Machine-learning estimates, not calculations

Compound, Method, Remark, Work of separation [J m-2]
LaZn5(10-10) (P6/mmm)/AlGaAs2(001) (P-4m2) [zincblende (100)] stack, ML-r2SCAN+rVV10, this method failed a lab check: work of separation, 2
ScRh3(100) (Pm-3m)/NbPd3(001) (I4/mmm) stack, ML-r2SCAN+rVV10, -, 6.7
SiTe2(0001) (P-3m1)/Ti2O(01-11) (P-3m1) stack, ML-r2SCAN+rVV10, -, 2.07
CuS(0001) (P6_3/mmc)/LaCrO3(110) (Pnma) stack, ML-r2SCAN+rVV10, this method failed a lab check: work of separation, 1.2
ZrTe(10-10) (P-6m2)/BN(0001) (P6_3/mmc) stack, ML-r2SCAN+rVV10, this method failed a lab check: work of separation, 0.34
Ta(110) (Im-3m)/MgAu(100) (Pm-3m) stack, ML-r2SCAN+rVV10, -, 3.31
Be(10-10) (P6_3/mmc)/ZnO(10-10) (P6_3mc) stack, ML-r2SCAN+rVV10, this method failed a lab check: work of separation, 2.13
P63/mmc Sm(0001) on P63/mmc Os(0001), ML-r2SCAN+rVV10, -, 3.91